Surrogate-model predictions

alpha-Al2O3 (space group R-3c), Ca on Al's site next to interstitial Be; surrogate DFT-HSE06 (remark: shallow levels aren't counted); charge-state transition level (+/2+) referenced to the VBM 0.28 eV
alpha-quartz O2Si, iron-vacancy pair (Fe_i–V_Si); ML-DFT-HSE06 (remark: shallow levels aren't counted); charge-state transition level (4-/3-) referenced to the VBM 7.35 eV
h-BN, oxygen-indium pair (O_N–In_B); estimated DFT-HSE06 (remark: shallow levels aren't counted); acceptor ionization energy (-/0) 3.87 eV
c-In2O3, silicon-scandium pair (Si_In–Sc_In); estimated DFT-HSE06 (remark: shallow levels aren't counted); charge-state transition level (+/2+) referenced to the VBM 0.52 eV
monoclinic hafnium zirconium oxide (HfZrO4) (space group Pc, No. 7), vacancy-phosphorus pair (V_Zr–P_Zr), an ordered alloy; surrogate DFT-HSE06 (remark: shallow levels aren't counted); charge-state transition level (3-/-) referenced to the VBM 1.69 eV
HfO2 (space group Pca21), Sc on Hf's site next to W on Hf's site; ML-estimated DFT-HSE06 (remark: shallow levels aren't counted); charge-state transition level (0/+) referenced to the VBM 3.18 eV
monoclinic O2Zr (space group P2_1/c, No. 14), vacancy-silicon pair (V_Zr–Si_O); surrogate DFT-HSE06 (remark: shallow levels aren't counted); charge-state transition level (4-/2-) referenced to the VBM 4.14 eV
4H-SiC (space group P63mc), interstitial H next to interstitial Li; surrogate DFT-HSE06 (remark: shallow levels aren't counted); charge-state transition level (0/2+) referenced to the VBM 1.22 eV